Compound & Method & Remark & Result \\
\hline
tetragonal ThCl$_4$(101)/hexagonal WSe$_2$(0001) heterointerface & ML-r²SCAN+rVV10 with HSE06 band edges & - & valence band offset of ThCl$_4$ with respect to WSe$_2$ -3.46 eV \\
rhombohedral CdCN$_2$(11$\bar{2}$0)/tetragonal MnO$_2$(100) heterointerface & ML-r²SCAN+rVV10 with HSE06 band edges & - & valence band offset of CdCN$_2$ with respect to MnO$_2$ 0.95 eV \\
cubic ScN(100)/hexagonal CdS(10$\bar{1}$0) heterointerface & ML-r²SCAN+rVV10 with HSE06 band edges & - & valence band offset of ScN with respect to CdS 1.04 eV \\
cubic LiBr(110)/hexagonal MoS$_2$(0001) heterointerface & ML-r²SCAN+rVV10 with HSE06 band edges & - & valence band offset of LiBr with respect to MoS$_2$ -1.46 eV \\
trigonal HfS$_2$(0001)/tetragonal AgLaOS(001) heterointerface, coincidence cell 3 & ML-r²SCAN+rVV10 with HSE06 band edges & - & valence band offset of HfS$_2$ with respect to AgLaOS -1.17 eV \\
P63mc AlN(0001)A on Fm-3m K2O(111) & ML-r²SCAN+rVV10 with HSE06 band edges & - & valence band offset of AlN with respect to K$_2$O -0.20 eV \\
cubic TlBr(100)/cubic Cs$_2$SnCl$_6$(110) heterointerface & ML-r²SCAN+rVV10 with HSE06 band edges & - & valence band offset of TlBr with respect to Cs$_2$SnCl$_6$ 3.11 eV \\
tetragonal MnO$_2$(100)/rhombohedral BaTiF$_6$(11$\bar{2}$0) heterointerface & ML-r²SCAN+rVV10 with HSE06 band edges & - & valence band offset of MnO$_2$ with respect to BaTiF$_6$ 3.10 eV \\
hexagonal GaS(0001)/tetragonal CaGeN$_2$(110) heterointerface & ML-r²SCAN+rVV10 with HSE06 band edges & - & valence band offset of GaS with respect to CaGeN$_2$ -0.89 eV \\
tetragonal ZrO$_2$(100)/orthorhombic AgCu$_2$PS$_4$(010) heterointerface & ML-r²SCAN+rVV10 with HSE06 band edges & - & valence band offset of ZrO$_2$ with respect to AgCu$_2$PS$_4$ -2.26 eV \\
rhombohedral Ba$_3$Nb$_2$O$_8$(0001)/cubic InP(100) heterointerface & ML-r²SCAN+rVV10 with HSE06 band edges & - & valence band offset of Ba$_3$Nb$_2$O$_8$ with respect to InP -3.12 eV \\
orthorhombic BaNb$_2$O$_6$(021)/monoclinic Bi$_2$In$_4$S$_9$(100) heterointerface & ML-r²SCAN+rVV10 with HSE06 band edges & - & valence band offset of BaNb$_2$O$_6$ with respect to Bi$_2$In$_4$S$_9$ -1.48 eV \\
orthorhombic AgCu$_2$PS$_4$(110)/orthorhombic Zn$_2$SnO$_4$(010) [spinel (110)] heterointerface & ML-r²SCAN+rVV10 with HSE06 band edges & - & valence band offset of AgCu$_2$PS$_4$ with respect to Zn$_2$SnO$_4$ 1.41 eV \\
Pna21 LiB3O5(100) on Pnma YF3(010) & ML-r²SCAN+rVV10 with HSE06 band edges & - & valence band offset of LiB$_3$O$_5$ with respect to YF$_3$ 1.81 eV \\
orthorhombic BaBr$_2$(001)/monoclinic Pb$_2$O$_3$(100) heterointerface & ML-r²SCAN+rVV10 with HSE06 band edges & - & valence band offset of BaBr$_2$ with respect to Pb$_2$O$_3$ -0.40 eV \\
cubic La$_2$Hf$_2$O$_7$(110)/orthorhombic CaZrO$_3$(100) heterointerface & ML-r²SCAN+rVV10 with HSE06 band edges & - & valence band offset of La$_2$Hf$_2$O$_7$ with respect to CaZrO$_3$ 0.54 eV \\
Fm-3m KCl(110) on Cmc21 BaMgF4(010) & ML-r²SCAN+rVV10 with HSE06 band edges & - & valence band offset of KCl with respect to BaMgF$_4$ 2.59 eV \\
tetragonal Ca$_4$P$_2$O(001)/rhombohedral NaHoS$_2$(10$\bar{1}$4) heterointerface, coincidence cell 2 & ML-r²SCAN+rVV10 with HSE06 band edges & 4f levels left out & valence band offset of Ca$_4$P$_2$O with respect to NaHoS$_2$ 1.43 eV \\
cubic PbTe(100)/cubic TmN(100) heterointerface & ML-r²SCAN+rVV10 with HSE06 band edges & 4f levels left out & valence band offset of PbTe with respect to TmN -0.16 eV \\
rhombohedral Sb$_2$Te$_3$(0001)/hexagonal Ba$_4$Ta$_2$O$_9$(0001) heterointerface & ML-r²SCAN+rVV10 with HSE06 band edges & - & valence band offset of Sb$_2$Te$_3$ with respect to Ba$_4$Ta$_2$O$_9$ 0.45 eV \\
rhombohedral BaGeF$_6$(11$\bar{2}$0)/cubic CdSe(110) heterointerface & ML-r²SCAN+rVV10 with HSE06 band edges & - & valence band offset of BaGeF$_6$ with respect to CdSe -4.66 eV \\
cubic BaS(100)/tetragonal CuGaSe$_2$(110) heterointerface & ML-r²SCAN+rVV10 with HSE06 band edges & - & valence band offset of BaS with respect to CuGaSe$_2$ -1.08 eV \\
Fd-3m C(110) on C2221 BaNb2O6(010) & ML-r²SCAN+rVV10 with HSE06 band edges & - & valence band offset of C with respect to BaNb$_2$O$_6$ 2.09 eV \\
tetragonal Cu$_2$CdGeTe$_4$(110)/cubic Sc$_2$O$_3$(110) heterointerface & ML-r²SCAN+rVV10 with HSE06 band edges & - & valence band offset of Cu$_2$CdGeTe$_4$ with respect to Sc$_2$O$_3$ 2.56 eV \\
P42/nmc HfO2(100) on I-42m Zr3GeO8(001) & ML-r²SCAN+rVV10 with HSE06 band edges & - & valence band offset of HfO$_2$ with respect to Zr$_3$GeO$_8$ 0.51 eV \\
orthorhombic Gd$_3$NbO$_7$(100)/tetragonal HgCdTe$_2$(112) [zincblende (110)] heterointerface & ML-r²SCAN+rVV10 with HSE06 band edges & 4f levels left out & valence band offset of Gd$_3$NbO$_7$ with respect to HgCdTe$_2$ -2.54 eV \\
monoclinic LiTa$_3$O$_8$(010)/rhombohedral Sb$_2$TeSe$_2$(0001) heterointerface & ML-r²SCAN+rVV10 with HSE06 band edges & - & valence band offset of LiTa$_3$O$_8$ with respect to Sb$_2$TeSe$_2$ -3.49 eV \\
Cc Cu2SiS3(010) on P21 HfZrO4(10-2) [ferroelectric hafnia (210)] & ML-r²SCAN+rVV10 with HSE06 band edges & - & valence band offset of Cu$_2$SiS$_3$ with respect to HfZrO$_4$ 3.21 eV \\
P-3m1 Pr2O2S(0001) on Ia-3 Dy2O3(110) & ML-r²SCAN+rVV10 with HSE06 band edges & 4f levels left out & valence band offset of Pr$_2$O$_2$S with respect to Dy$_2$O$_3$ 1.12 eV \\
P2/c ScTaO4(110) on P-3m1 HfSe2(0001) & ML-r²SCAN+rVV10 with HSE06 band edges & - & valence band offset of ScTaO$_4$ with respect to HfSe$_2$ -2.10 eV \\
TiO$_2$(101) (P4$_2$/mnm)/Gd$_2$SiO$_5$(11$\bar{1}$) (C2/c) heterointerface & ML-r²SCAN+rVV10 with HSE06 band edges & 4f levels left out & valence band offset of TiO$_2$ with respect to Gd$_2$SiO$_5$ 0.85 eV \\
tetragonal NdOCl(001)/orthorhombic BaB$_2$Se$_6$(001) heterointerface & ML-r²SCAN+rVV10 with HSE06 band edges & 4f levels left out & valence band offset of NdOCl with respect to BaB$_2$Se$_6$ -1.88 eV \\